Every entry in this file is a machine-learned estimate of what the listed functional would return, not a calculated or measured result. Some random noise has been added.

The ML-estimated HSE06 data give the binding energy (energy released when two neutral defects form a neutral pair) for the W vacancy directly beside interstitial Li in bulk 2H-WS2 as 2.0 eV.
In the ML-estimated HSE06 description of the 1NN complex of a single Cd vacancy with a single Hf atom replacing Cd in zinc-blende CdTe, the pairing energy (isolated neutral defects minus neutral pair, positive if bound) is 2.0 eV.
The ML-estimated HSE06 value of the defect binding energy (pair and separate parts all uncharged, positive means bound) for Hf occupying one Sn site with the vanadium interstitial as its nearest neighbour in SnO2 (P42/mnm) is 0.6 eV.
Evaluating the binding energy (cost of moving the two defects far apart, all species neutral) for a complex of a single Au interstitial and the Ni_Ti substitutional defect at nearest-neighbour separation in tetragonal SrTiO3 with ML-estimated HSE06 gives about 1.68 eV.
Applied to TiO2 (P42/mnm) with Ni at a site normally held by Ti sitting right next to an interstitial C atom (remark: all defects neutral), ML-estimated HSE06 gives the pair binding energy as 2.39 eV.
We report the ML-estimated HSE06 binding energy for F substituting for O in the first coordination shell of Fe at a site normally held by Sc in bixbyite Sc2O3 (remark: all defects neutral) as 1.4 eV.
Applied to Ba at a site normally held by W and an extra Cl atom on the monolayer in adjacent positions in the monolayer WS2 lattice, ML-estimated HSE06 gives the pairing energy (isolated neutral defects minus neutral pair, positive if bound) as about 4.2 eV.
What does ML-estimated HSE06 give for the pairing energy (isolated neutral defects minus neutral pair, positive if bound) of a defect pair in quartz-type GeO2 with an interstitial Cu atom next to an extra Fe atom between lattice sites? 0.33 eV.
Within ML-estimated HSE06, the binding energy (energy released when two neutral defects form a neutral pair) for the 1NN complex of an extra Co atom between lattice sites with a single B interstitial in Al2O3 (C2/m) comes to about 2.2 eV.
With the ML-estimated HSE06 functional, the defect-pair binding energy for the nearest-neighbour pair of Hf substituting for W and one Cl atom in an interstitial position in WSe2 (P63/mmc) (remark: all defects neutral) works out to 0.7 eV.
With exchange and correlation described by ML-estimated HSE06, the neutral binding energy (referenced to the two isolated neutral defects, positive if pairing is favoured) for Sn on the B sublattice and an extra S atom between lattice sites in adjacent positions in the BN (P63/mmc) lattice is 4.1 eV.
Result for the defect formed when the O monovacancy captures a single Zr interstitial in HfZrO4 (Pc), ML-estimated HSE06 level, pair binding strength (energy by which the neutral pair lies below its separate neutral constituents): 0.6 eV.
With ML-estimated HSE06, the binding energy for the 1NN complex of the Ru interstitial with one B atom in place of a host Cd atom in CdTe (remark: all defects neutral) is 2.7 eV.
With exchange and correlation described by ML-estimated HSE06, the neutral-pair binding energy for GaAs containing C on the As sublattice and Cu at an interstitial site as nearest neighbours is 1.09 eV.
With ML-estimated HSE06, the neutral-state binding energy for a vacant Sn site and a single Cu atom replacing Sn side by side in SnO2 (P42/mnm) is 0.64 eV.
Modelling substitutional Cd on the C site with Nb at an interstitial site as its nearest neighbour in diamond with ML-estimated HSE06, one finds that the pair binding energy (neutral charge states, negative if unbound) is 6.0 eV.
